Within ML-HSE06 on a learned potential's paths, Sr$_{i}$ diffusion in strontium monoselenide (SrSe) (#225) (ion charge: 2, path: the easiest) is found to have an E$_{m}$ of 0.9 eV.
Within ML-DFT (r2SCAN), TbAsS (#62) is found to have a modulus of rigidity (G) of 59 GPa.
germanium-silicon-selenium glass (14 at.% Ge, 48 at.% Si and 38 at.% Se) was studied in ML-r²SCAN+rVV10 (remark: a learned potential made the glass), where its energy of formation equals -0.1 eV per atom.
Nb-doped HfO$_{2}$ glass (17 cation % Nb) was studied in ML-DFT (r2SCAN) (remark: a learned potential made the glass), where its ε(0) equals 20.
Ga$_{7}$Ge$_{2}$ (#51) was studied in ML-DFT (r2SCAN), where its mean linear CTE at room temperature equals 19 ppm/°C.
Within ML-r²SCAN with HSE06's shift, arsenic-antimony-selenium glass (42 at.% As, 11 at.% Sb and 47 at.% Se) (remark: a learned potential made the glass; this method failed a lab check) is found to have a predicted Tauc gap energy E$_{T}$ of 1.3 eV.
SiGe covered by a-LaO$_{0.91}$N$_{0.39}$ was studied in ML-r²SCAN with hybrid band edges (remark: a learned potential made the glass; this method failed a lab check), where its electron barrier height equals 1.0 eV.
MoHoO4F (P21/c, #14) was studied in ML-DFT (r2SCAN) (remark: 4f levels left out), where its predicted band gap E$_{g}$ equals 4.2 eV.
Cr$_{4}$SnSe$_{8}$ (#166) was studied in ML-DFT (r2SCAN), where its bulk modulus B$_{0}$ equals 39 GPa.
V$_{5}$Ge (#164) was studied in ML-DFT (r2SCAN), where its plasma frequency equals 3.1 eV.
Within ML-r²SCAN+rVV10, Sb$_{6}$Au$_{3}$Se$_{10}$S$_{5}$ (#74) is found to have an enthalpy of formation of -0.1 eV per atom.
Within ML-hybrid DFT (HSE06), the (010) face of Cs$_{2}$(C$_{2}$O$_{4}$)(SeO$_{3}$)$_{2}$·4H$_{2}$O (#2) (from the bulk band edges) is found to have an ionization potential of 7.9 eV.
V$_{3}$O$_{2}$ (#139) was studied in ML-DFT (r2SCAN), where its bulk modulus B$_{0}$ equals 183 GPa.
Hf$_{2}$Ta$_{2}$C$_{3}$N (#123) was studied in ML-r²SCAN, quasi-harmonic to first order, where its average linear CTE at room temperature (r2SCAN) equals 6 ppm/°C.
SiAu$_{4}$Al$_{3}$ (#123) was studied in ML-DFT (r2SCAN), where its modulus of rigidity (G) equals 24 GPa.
the β-Ga$_{0.75}$Al$_{1.25}$O$_{3}$/β-Ga$_{1.75}$In$_{0.25}$O$_{3}$ interface on β-Al$_{1.25}$Ga$_{0.75}$O$_{3}$(010) was studied in an ML model of a dielectric-dependent hybrid + spin-orbit coupling (remark: this method failed a lab check), where its conduction band lineup (β-In$_{0.25}$Ga$_{1.75}$O$_{3}$ measured from β-Al$_{1.25}$Ga$_{0.75}$O$_{3}$) equals -1.7 eV.
The (103) face of MgPt$_{2}$Ga (#123) was studied in ML-DFT (r2SCAN), where its E$_{vac}$ − E$_{F}$ equals 4.4 eV.
Within ML-DFT (r2SCAN), the InAlAs$_{2}$ (110)/Zr$_{2}$Cu interface is found to have a γ$_{int}$ of -0.6 J/m^2.
Within ML-DFT (r2SCAN), Cu$_{16}$Be$_{7}$PdGe$_{8}$S$_{32}$ (#5) is found to have a modulus of rigidity (G) of 40 GPa.
the TiRe (110) [Pm$\bar{3}$m]/B$_{6}$O (0001) [R$\bar{3}$m] interface was studied in ML-r²SCAN+rVV10 with HSE06 band edges (remark: this method failed a lab check), where its Φ$_{Bn}$ equals 0.3 eV.
N$_{Te}$ in magnesium telluride (MgTe) (#181) (at the chemical potential limit most favorable to the defect) was studied in ML-r²SCAN+rVV10 with HSE06 band edges (remark: further charges may be stable), where its ΔH$_{f}$ (E$_{F}$ = E$_{VBM}$ + E$_{g}$/2) equals 1.8 eV.
germanium-arsenic-antimony-tellurium-sulfur glass (14 at.% Ge, 19 at.% As, 21 at.% Sb, 21 at.% Te and 25 at.% S) was studied in ML-hybrid DFT (HSE06) (remark: a learned potential made the glass), where its predicted band gap (tail states excluded) equals 1.6 eV.
The (10$\bar{1}$3) face of ScIn$_{5}$S$_{4}$ (#194) was studied in ML-r²SCAN+rVV10, where its E$_{vac}$ − E$_{F}$ equals 4.0 eV.
Ca$_{2}$GaBr$_{7}$ (#62) was studied in ML-DFT (r2SCAN), where its CBM effective mass equals 0.7 m₀.